Estimates for ideal, clean interfaces

| Formula | Method | Remark | Ideal work of separation [J/m²] |
|---|---|---|---|
| I-42m Cu2ZnGeSe4(001) on P3m1 CuScS2(11-20) | ML-r²SCAN+rVV10 | - | 0.56 |
| monoclinic HfZrO₄(001) [ferroelectric hafnia (100)] covered by cubic BeS(110) | ML-r²SCAN+rVV10 | - | 0.9 |
| Ag(001)/rhombohedral perovskite-type LaAlO₃(112̄0) interface | ML-r²SCAN+rVV10 | this method failed a lab check: a work of adhesion's change between two substrates | 0.81 |
| Pm-3n Nb3Sn(100) on I-42m NiSi3P4(100) | ML-r²SCAN+rVV10 | this method failed a lab check: work of separation | 3.4 |
| P-4m2 InGaSb2(001) [zincblende (100)] on F-43m ZnTe(100) | ML-r²SCAN+rVV10 | - | 0.87 |
| hexagonal Nb₄AlC₃(0001) covered by orthorhombic ZrPtGe(001) | ML-r²SCAN+rVV10 | - | 4.07 |
| P6322 Ni3N(0001) on I41/a SrZnF4(001) | ML-r²SCAN+rVV10 | this method failed a lab check: work of separation | 0.69 |
| cubic SrTl(111) covered by cubic RuAl(110) | ML-r²SCAN+rVV10 | - | 2.09 |